BaO4Zn3 in Ama2, no. 40 (temperature: 300) was studied in ML-r²SCAN, where its Tr(κL)/3 of the isotopically pure material at room temperature (BTE, r2SCAN functional) equals 3.5 W/(m K).
SrBe2As4P in P21 was studied in ML-r²SCAN, where its Tr(κL)/3 of the isotopically pure material at room temperature (BTE, r2SCAN functional) equals 4.8 W/(m K).